Within ML-r2SCAN with HSE06 band edges, Si substituting for B (Si_B) in RbBO(Pa₂O₇) (P2₁/c) (remark: further charges may be stable) is found to have a (+/0) CTL above the VBM of 3.07 eV.
BaSc3Y2Sb2Te4 (P4/mmm) was studied in ML-r2SCAN+rVV10, where its bulk modulus K equals 60 GPa.
Within ML-r2SCAN+rVV10, the (001) surface plane of Si₂Se (Pmmn) is found to have a work function of 4.69 eV.
Within ML-r2SCAN, RhAs₂ (P2₁/c) is found to have a static dielectric constant of 30.7.
Within ML-r2SCAN, La₂Te₃O₁₂ (C2/c) is found to have a bulk modulus K of 90 GPa.
Within ML-r2SCAN+rVV10, the (121̄) surface plane of BaSnVN₃ (P2₁/c) is found to have an IP of 3.76 eV.
Within ML-r2SCAN+rVV10, a-SiO₂-In₂O₃-ZrO₂ (molar ratio 75.3:12.4:12.4) (remark: a learned potential made the glass) is found to have a formation energy relative to the pure elements of -2.76 eV atom⁻¹.
Within ML-PBEsol, Dy₅P₂ (I4/mmm) is found to have a modulus of rigidity (G) of 40.8 GPa.
Within ML-r2SCAN, Li and Pt on each other's sites in Li2PtMg (F-43m) (charge: 0) is found to have a defect formation energy E_form of a closely spaced antisite pair of 1.27 eV.
TbMoN₂ (Pnma) was studied in ML-r2SCAN, where its heat of formation equals -1.29 eV atom⁻¹.
Within ML-r2SCAN with HSE06 band edges, the 3C-SiC(001)–NbCrN interface (remark: this method failed a lab check) is found to have an electron injection barrier of 0.40 eV.
Within ML-r2SCAN with hybrid band edges, 3C-SiC with an a-Sc₀.₆Zr₀.₄O₁.₄₆N₀.₁₆ overlayer (remark: a learned potential made the glass; this method failed a lab check) is found to have a CBO (Sc₀.₆Zr₀.₄O₁.₄₆N₀.₁₆ relative to 3C-SiC) of 2.00 eV.
Within ML-HSE06 with spin–orbit coupling, a CdTe/Zn₀.₃₇₅Cd₀.₅₆₂₅Mg₀.₀₆₂₅Te heterostructure, coherently strained to (001)-oriented InAs (remark: this method failed a lab check) is found to have a VBO (CdTe relative to Zn₀.₃₇₅Cd₀.₅₆₂₅Mg₀.₀₆₂₅Te) of 0.11 eV.
Migration of the Ge vacancy in BaCa₃Al₂Ge₄ (P3̄m1) (path: the easiest) was studied in ML-r2SCAN on a learned potential's paths, where its E_m equals 1.20 eV.
amorphous SiO2/HfO2 with an oxide layer of 50% Ta and 50% Hg was studied in ML-r2SCAN (remark: a learned potential made the glass; this method failed a lab check; the HfO2 is largely crystalline), where its V_t shift equals -0.607 V.
Within ML-r2SCAN, quasi-harmonic to first order, Mg₂SiO₄ (Pmn2₁) is found to have an average linear CTE at 300 K (r2SCAN) of 8.3 10⁻⁶/K.
Within ML-r2SCAN+rVV10, the (001) surface plane of Ga₂SiTe (I4̄2d) (from the bulk band edges) is found to have an IP of 4.71 eV.
Ac₃In₅O₁₂ (Ia3̄d) was studied in ML-HSE06, on the structure from r2SCAN, where its ε_∞ (HSE06) equals 3.90.
La in Ni at 550 K was studied in ML-r2SCAN, where its GB segregation free energy equals -2.20 eV.
amorphous Sn48Zr21In16Zn15 oxide was studied in ML-r2SCAN+rVV10 (remark: a learned potential made the glass), where its density equals 6.28 g/cm³.
Within ML-RPBE, the (103) surface plane of Ca₆Ga₂Bi (Immm) is found to have a RPBE adsorption energy of CH₃ of 0.22 eV.
MgInF₅ (C2/c) was studied in ML-r2SCAN, where its electronic dielectric constant equals 2.09.
a CaZrO₃/AgTaO₃ heterostructure, coherently strained to (001)-oriented La₀.₅Bi₀.₅ScO₃ was studied in an ML model of a dielectric-dependent hybrid with spin–orbit coupling (remark: this method failed a lab check), where its CBO (AgTaO₃ relative to CaZrO₃) equals -1.87 eV.
Within ML-r2SCAN+rVV10 with HSE06 band edges, a hexagonal Ti₂AlC(0001) contact to 6H SiC(101̄0) (remark: this method failed a lab check) is found to have an electron injection barrier of 1.43 eV.